Properties predicted by machine learning for possibly hypothetical materials (not calculations):

amorphous SrZrO₃/InP insulator-semiconductor interface / ML-r2SCAN with hybrid band edges, after melting in r2SCAN (remark: this method failed a lab check) / CBO (SrZrO₃ relative to InP) 2.42 eV